Rough figures, taken from calculations and perturbed at random

monoclinic HfO2 (space group P21/c), interstitial F and Sr substituting for Hf side by side / approximate HSE06 (remark: Sr_Hf–F_i(0) can rearrange into a lower defect; the host may rearrange around Sr_Hf–F_i(0); Sr_Hf–F_i can rearrange into a lower defect; the host may rearrange around Sr_Hf(0); the host may rearrange around F_i(0); F_i can rearrange into a lower defect) / binding energy (positive if they attract) (between neutral defects) 2.24 eV
hexagonal GaN, nearest-neighbor pair of interstitial beryllium and manganese in place of one gallium atom / approximate HSE06 / binding energy (positive if they attract) (Mn_Ga(+1) + Be_i(+2) → Mn_Ga–Be_i(+3)) -0.21 eV
bulk 2H-MoS2, C_S-V_Mo pair / approximate HSE06 (remark: C_S–v_Mo can rearrange into a lower defect) / complex binding energy, C_S(0) + v_Mo(-1) → C_S–v_Mo(-1) 1.88 eV
Cu2O (space group Pn-3m), Au migration by the interstitial mechanism, cuprite, charge +1 / approximate r2SCAN (remark: The lowest form's or the saddle's largest moves, in the smaller cell and then in HSE06, add up to over 0.8 Å, so HSE06's value is less sure) / kinetic barrier to long-range diffusion (in all three dimensions) 0.25 eV
SiC (space group P63mc), Mg(i) in charge state +2, 4H / approximate r2SCAN / long-range migration barrier (within the (0 0 1) plane) 2.48 eV
α-Al2O3 (space group R-3c), complex of Ge occupying one Al site and substitutional Ti on the Al site at nearest-neighbour separation / approximate HSE06 / binding energy when E_F lies at mid-gap 0.45 eV
silicon, vacant silicon site beside a carbon atom occupying a silicon site / approximate HSE06 / transition level below conduction band (-1/-2) 0.29 eV
zinc-blende GaAs (space group F-43m), As vacancy and the Sn_Ga substitutional defect on neighbouring sites / approximate HSE06 (remark: Sn_Ga–v_As can rearrange into a lower defect; v_As can rearrange into a lower defect) / fixed-charge binding energy (q = +2) 0.47 eV
zircon-type ZrSiO4, vacancy of O next to a vacancy of O / approximate HSE06 / binding energy of the complex formed via v_O(+2) + v_O(+2) → v_O–v_O(+4) 0.83 eV
CaF2 (space group Fm-3m), vacant F site adjacent to one Na atom in place of a host Ca atom / approximate HSE06 / binding energy (Fermi level at the conduction band's bottom) -0.64 eV
cubic Y2O3 (space group Ia-3), Hf_Y-H_i complex / approximate HSE06 / thermodynamic charge transition level (+2/0) from the valence band 3.66 eV
HfZrO4 (space group Pc), substitutional lanthanum on the zirconium sublattice beside lanthanum substituting for hafnium, an ordered alloy / approximate HSE06 (remark: the host may rearrange around La_Hf–La_Zr(+1)) / +1/0 level, VBM-referenced -0.33 eV